interface between V3Pd and N-terminated diamond(001) by ML-r2SCAN meta-GGA -> specific interface energy γi 1.98 J/m²
25.4In2O3·23.9Al2O3·38.8SnO2·11.9ZnO glass by ML-r2SCAN+rVV10 (remark: a learned potential made the glass) -> energy of formation ΔEf -2.19 eV atom⁻¹
BaHg2ZnTe4 [I-42m], (001) surface by ML-rev-vdW-DF2 -> surface energy σ 0.25 J/m²
Rb4Ba3Na2Te2S4 [P-3m1] by ML-r2SCAN meta-GGA -> hole eff. mass 1.65 m0